# Output of a DFT surrogate for real and hypothetical materials (not calculations)

ML-r2SCAN+rVV10 predicts that melt-quenched amorphous In27Se73 (remark: a learned potential made the glass) has a ΔE_form of -0.35 eV/atom. ML-HSE06 with spin–orbit coupling gives In0.3125Al0.3125Ga0.375As/Hg0.125Cd0.75Mg0.125S on InP(001) (remark: this method failed a lab check) a valence band offset (first layer relative to the second layer) of 1.24 eV. an ML model of the study of adsorption in HSE06+D4 (starting from r2SCAN's structures) gives the (100) facet of ScRh2Ga (P4/mmm) an adsorption energy ΔE_H calculated with HSE06+D4 of -0.89 eV. ML-r2SCAN meta-GGA predicts that MgRhIn (R3m) has a plasma frequency ω_p of 5.64 eV.